Machine-learning estimates, not calculations

orthorhombic Sr₃P₄(010) on an orthorhombic lead zirconate (011) substrate by estimated r2SCAN+rVV10 => work of separation per unit area 1.24 J/m2
cubic LuRh₂(110) on an orthorhombic Sr₃SiO(100) substrate by estimated r2SCAN+rVV10 (remark: this method failed a lab check: work of separation) => work of separation per unit area 2.31 J/m2
cubic LaPd₃(100) on a tetragonal zinc gallium telluride (100) substrate by estimated r2SCAN+rVV10 (remark: this method failed a lab check: work of separation) => work of separation per unit area 1.89 J/m2
R-3m Cs2O(0001) on Pa-3 SrN2O6(111) by estimated r2SCAN+rVV10 => work of separation per unit area 0.48 J/m2
monoclinic molybdenum ditelluride (001) on a tetragonal Ta₄N₅(100) substrate by estimated r2SCAN+rVV10 => work of separation per unit area 0.98 J/m2
Fm-3m Cs2ZrCl6(110) on R-3m RbTmO2(10-14) by estimated r2SCAN+rVV10 => work of separation per unit area 0.33 J/m2
tetragonal iron platinum (001) on a hexagonal hafnium(0001) substrate by estimated r2SCAN+rVV10 => work of separation per unit area 5.72 J/m2
trigonal tantalum hemicarbide (011̄1) on a hexagonal Ti₂AlN(101̄0) substrate by estimated r2SCAN+rVV10 => work of separation per unit area 2.21 J/m2